Calculated results with some random noise added

Within approximate hybrid DFT (HSE06), a Li_Al-V_N pair in AlN is found to have an Eb ((Li_Al-V_N)^+1 formed from Li_Al^0 + V_N^+1, energy cost of separating the pair) of 2.96 eV.

Within approximate hybrid DFT (HSE06), F on S's site next to Re on Mo's site in 2H-MoS2 [P63/mmc] (remark: the donor level of Re_Mo is probably too deep) is found to have an Eb (neutral pair from neutral constituents, energy cost of separating the pair) of 0.38 eV.

Within approximate hybrid DFT (HSE06), Lu on Hf's site next to Nb on Hf's site in monoclinic HfO2 [P21/c] is found to have an Eb ((Lu_Hf-Nb_Hf)^-1 formed from Lu_Hf^-1 + Nb_Hf^0, energy cost of separating the pair) of 0.14 eV.

Within approximate hybrid DFT (HSE06), an Al_Ga-H_i pair in monoclinic InGaZnO4 [P2/m, #10] (an ordered alloy) is found to have an Eb (neutral pair from neutral constituents, energy cost of separating the pair) of 0.15 eV.

A Ga_Sn-V_Sn pair in α-SnO was studied in approximate hybrid DFT (HSE06), where its Eb (p-type limit, EF = Ev, energy cost of separating the pair) equals 0.85 eV.

A Ca_Al-Hf_Al pair in corundum (Al2O3) was studied in approximate hybrid DFT (HSE06), where its Eb ((Ca_Al-Hf_Al)^+1 formed from Ca_Al^0 + Hf_Al^+1, energy cost of separating the pair) equals 0.26 eV.

A Sn_Si-Li_i pair in Si was studied in approximate hybrid DFT (HSE06), where its Eb (neutral pair from neutral constituents, energy cost of separating the pair) equals -0.35 eV.

Within approximate hybrid DFT (HSE06), C on Ga's site next to Cd on Ga's site in wurtzite GaN [P63mc] is found to have an Eb ((C_Ga-Cd_Ga)^0 formed from C_Ga^+1 + Cd_Ga^-1, energy cost of separating the pair) of 1.31 eV.